* PrMg<sub>2</sub>(100) (Fd-3m) contact on MgO(100) (Fm-3m), lattice match 2: ML-r²SCAN+rVV10 with HSE06 band edges (remark: this method failed a lab check; 4f levels left out) electron barrier 2.32 eV
* NiSi<sub>2</sub>(110) (Fm-3m) contact on Cu<sub>2</sub>CdSnTe<sub>4</sub>(001) (I-42m): ML-r²SCAN+rVV10 with HSE06 band edges (remark: this method failed a lab check) electron barrier 0.19 eV
* P63/mmc Lu(10-11) on P63/mmc MoSe2(0001): ML-r²SCAN+rVV10 with HSE06 band edges (remark: this method failed a lab check) electron barrier 0.55 eV
* P-6m2 WN(10-12) on P-3m1 Ho2O2Se(01-11): ML-r²SCAN+rVV10 with HSE06 band edges (remark: this method failed a lab check; 4f levels left out) electron barrier 1.05 eV
* BaNbO<sub>3</sub>(100) (Pm-3m) contact on Rb<sub>2</sub>P<sub>3</sub>(011) (Fmmm): ML-r²SCAN+rVV10 with HSE06 band edges (remark: this method failed a lab check) electron barrier 0.43 eV
* P4/mmm PdHg(110) on P42/nmc ZrO2(101), fit 2: ML-r²SCAN+rVV10 with HSE06 band edges (remark: this method failed a lab check) electron barrier 1.78 eV
* PdHg(110) (P4/mmm) contact on AlSb(110) (F-43m): ML-r²SCAN+rVV10 with HSE06 band edges (remark: this method failed a lab check) electron barrier 0.99 eV
* SmRh(110) (Pm-3m) contact on Bi<sub>2</sub>Te<sub>3</sub>(0001) (R-3m): ML-r²SCAN+rVV10 with HSE06 band edges (remark: this method failed a lab check; 4f levels left out) electron barrier -0.63 eV
* Sr(0001) (P6<sub>3</sub>/mmc) contact on CaZn<sub>2</sub>P<sub>2</sub>(0001) (P-3m1): ML-r²SCAN+rVV10 with HSE06 band edges (remark: this method failed a lab check) electron barrier 0.73 eV
* ScAl<sub>3</sub>(110) (Pm-3m) contact on SrS(100) (Fm-3m): ML-r²SCAN+rVV10 with HSE06 band edges (remark: this method failed a lab check) electron barrier 0.53 eV
* YSi<sub>2</sub>(10-10) (P6/mmm) contact on PrSF(001) (P4/nmm): ML-r²SCAN+rVV10 with HSE06 band edges (remark: this method failed a lab check; 4f levels left out) electron barrier -0.07 eV
* CoSi<sub>2</sub>(111) (Fm-3m) contact on Ba<sub>2</sub>ZnO<sub>3</sub>(010) (C2/c): ML-r²SCAN+rVV10 with HSE06 band edges (remark: this method failed a lab check) electron barrier 3.80 eV
* CrSb(10-11) (P6<sub>3</sub>/mmc) contact on Si<sub>3</sub>Ge(112) (P-4m2) [diamond structure (110)]: ML-r²SCAN+rVV10 with HSE06 band edges (remark: this method failed a lab check) electron barrier 0.54 eV
* TiAl<sub>3</sub>(112) (I4/mmm) contact on HfO<sub>2</sub>(100) (P4<sub>2</sub>/nmc): ML-r²SCAN+rVV10 with HSE06 band edges (remark: this method failed a lab check) electron barrier 1.79 eV
* Mo<sub>5</sub>Si<sub>3</sub>(110) (I4/mcm) contact on SrCu<sub>2</sub>O<sub>2</sub>(100) (I4<sub>1</sub>/amd): ML-r²SCAN+rVV10 with HSE06 band edges (remark: this method failed a lab check) electron barrier 1.42 eV
* Ta<sub>4</sub>N<sub>5</sub>(001) (I4/m) contact on WSe<sub>2</sub>(0001) (P6<sub>3</sub>/mmc): ML-r²SCAN+rVV10 with HSE06 band edges (remark: this method failed a lab check) electron barrier 0.25 eV
* Fm-3m Au(111) on Fm-3m RbF(100): ML-r²SCAN+rVV10 with HSE06 band edges (remark: this method failed a lab check) electron barrier 4.54 eV
* Mo<sub>2</sub>GaC(0001) (P6<sub>3</sub>/mmc) contact on Ba<sub>4</sub>Ta<sub>2</sub>O<sub>9</sub>(0001) (P6<sub>3</sub>/m): ML-r²SCAN+rVV10 with HSE06 band edges (remark: this method failed a lab check) electron barrier 4.43 eV
* AuSn(10-11) (P6<sub>3</sub>/mmc) contact on BaO<sub>2</sub>(001) (I4/mmm): ML-r²SCAN+rVV10 with HSE06 band edges (remark: this method failed a lab check) electron barrier 2.09 eV
* W(110) (Pm-3n) contact on YNbO<sub>4</sub>(010) (C2/c): ML-r²SCAN+rVV10 with HSE06 band edges (remark: this method failed a lab check) electron barrier 0.73 eV
* Pm-3m AuZn(100) on Fm-3m NaF(100), fit 2: ML-r²SCAN+rVV10 with HSE06 band edges (remark: this method failed a lab check) electron barrier 2.94 eV
* ThN(100) (Fm-3m) contact on AlN(0001)B (P6<sub>3</sub>mc), lattice match 2: ML-r²SCAN+rVV10 with HSE06 band edges (remark: this method failed a lab check) electron barrier 1.69 eV
* Nb<sub>3</sub>Ge(110) (Pm-3n) contact on SrTiO<sub>3</sub>(100) (Pm-3m): ML-r²SCAN+rVV10 with HSE06 band edges (remark: this method failed a lab check) electron barrier 0.23 eV
* Na(111) (Im-3m) contact on CuInTe<sub>2</sub>(110) (I-42d): ML-r²SCAN+rVV10 with HSE06 band edges (remark: this method failed a lab check) electron barrier 0.12 eV
* TbZn(100) (Pm-3m) contact on TiPtGe(110) (F-43m): ML-r²SCAN+rVV10 with HSE06 band edges (remark: this method failed a lab check; 4f levels left out) electron barrier 0.90 eV
* Au(110) (Fm-3m) contact on Rb<sub>2</sub>Te(111) (Fm-3m), lattice match 3: ML-r²SCAN+rVV10 with HSE06 band edges (remark: this method failed a lab check) electron barrier 0.73 eV
* Ti<sub>4</sub>O<sub>5</sub>(001) (I4/m) contact on AlGaN<sub>2</sub>(010) (Pmc2<sub>1</sub>) [wurtzite (10-10)]: ML-r²SCAN+rVV10 with HSE06 band edges (remark: this method failed a lab check) electron barrier 1.52 eV
* MnPt(110) (P4/mmm) contact on Ge<sub>2</sub>As<sub>2</sub>Te<sub>5</sub>(0001) (P-3m1): ML-r²SCAN+rVV10 with HSE06 band edges (remark: this method failed a lab check) electron barrier -0.02 eV
* Ag(100) (Fm-3m) contact on CaWO<sub>4</sub>(101) (I4<sub>1</sub>/a): ML-r²SCAN+rVV10 with HSE06 band edges (remark: this method failed a lab check) electron barrier 1.97 eV
* TbZn(110) (Pm-3m) contact on Bi<sub>2</sub>Te<sub>2</sub>Se(0001) (R-3m): ML-r²SCAN+rVV10 with HSE06 band edges (remark: this method failed a lab check; 4f levels left out) electron barrier -0.70 eV
* Ta<sub>2</sub>N(0001) (P-31m) contact on Rb<sub>2</sub>Se<sub>3</sub>(110) (Cmc2<sub>1</sub>): ML-r²SCAN+rVV10 with HSE06 band edges (remark: this method failed a lab check) electron barrier 1.19 eV
* Pd<sub>7</sub>Se<sub>4</sub>(100) (P2<sub>1</sub>2<sub>1</sub>2) contact on HfS<sub>3</sub>(001) (P2<sub>1</sub>/m): ML-r²SCAN+rVV10 with HSE06 band edges (remark: this method failed a lab check) electron barrier 0.33 eV